{"formula": "Zn₄Hg₂Se₃S₉", "sg": "Cc, monoclinic", "xc": "ML-r²SCAN", "elastic modulus (E) [GPa]": 53}
{"formula": "Zn₃Nb₆Ge₄O₂₆", "sg": "P6̄2m, hexagonal", "case": "(303̄1) face, from the bulk band edges", "xc": "ML-r²SCAN", "EA [eV]": 5.01}
{"formula": "Ag(111) on WC-ended W2C(110) (ζ-Fe2N structure)", "xc": "ML-r2SCAN+rVV10", "interface distance d_int [angstrom]": 1.85}
{"formula": "V₂FeRuAs₂", "sg": "P2₁, monoclinic", "xc": "ML-r2SCAN shifted to the HSE06 gap", "estimated optical absorption onset relative to E_g [eV]": 0.420}
{"formula": "Sc5N7", "sg": "C2/m", "xc": "ML-r²SCAN", "cohesive energy [eV atom⁻¹]": 6.03}
{"formula": "BiCu₈Ag₃", "sg": "R3m, rhombohedral", "xc": "ML-r²SCAN", "interband part of Im ε(ω) at a photon energy of 2 eV": 15.5}
{"formula": "Mn₂ZrO₄", "sg": "P4₁22, tetragonal", "xc": "ML-r2SCAN+rVV10", "magnetic energy difference ΔE = E_other − E_FM (lowest-energy other order) [meV per magnetic atom]": -69}
{"formula": "CuAu4", "sg": "I4/mmm", "xc": "ML-r²SCAN", "ρ_0λ along the best axis [×10⁻¹⁶ Ω m²]": 8.8}
{"formula": "TiAl5Pd2Au", "sg": "I-4m2", "xc": "ML-r²SCAN", "elastic modulus c33 [GPa]": 195}
{"formula": "Hf₂S₃", "sg": "Cmcm, orthorhombic", "case": "neutral sulfur vacancy defect", "xc": "ML-r²SCAN", "change in total supercell magnetisation on introducing a vacancy [μ_B]": -0.001}
{"formula": "Hf(0001) on Ti-ended TiB2(0001) (aluminium diboride structure)", "xc": "ML-r2SCAN+rVV10", "remark": "this method failed a lab check", "Young contact angle θ_Y [deg]": 5}
{"formula": "Ba₂Al₆InP", "sg": "R3̄m, rhombohedral", "xc": "ML-r²SCAN", "interband part of Im ε(ω) at a photon energy of 0.5 eV": 41.1}